Approximate values from a learned model for known or invented materials (not calculations):

[ML-r2SCAN meta-GGA] Ge4Se (Pm, no. 6), (1 1 -2) surface plane: surface energy σ = 0.71 J/m^2
[ML-r2SCAN meta-GGA] AgGa5Mg2 (I4/mmm, no. 139): K_0 = 64 GPa
[ML-r2SCAN+rVV10, quasi-harmonic to first order] Al2AsGeK (P2/m, no. 10): average linear CTE at room temperature (r2SCAN) = 13.3 ppm/°C
[ML-r2SCAN meta-GGA] PdSb2Y (P4/nmm, no. 129), neutral V_{Pd}, under palladium-rich conditions: energy of formation = 0.91 eV
[ML-HSE06 hybrid DFT] CInNS (P63mc, no. 186), (11-20) surface plane, from the bulk band edges: VBM depth below vacuum = 6.00 eV
[ML-r2SCAN+rVV10 with HSE06 band edges] Sb2Se5Si (C2/m, no. 12), Sb_{Se} (remark: further charges may be stable): donor level (1+/0) above E_v = 0.52 eV
[ML-HSE06 with spin–orbit coupling] InxGa1−xP (x = 0.5)/Al0.125Ga0.875As0.5625Sb0.4375 heterostructure grown on AlP(001) (remark: this method failed a lab check): valence band discontinuity ΔE_v (positive if higher in In0.5Ga0.5P) = -1.06 eV
[ML-r2SCAN meta-GGA] TaSi12NiPW4 (Cm): estimated energy gap = 0.00 eV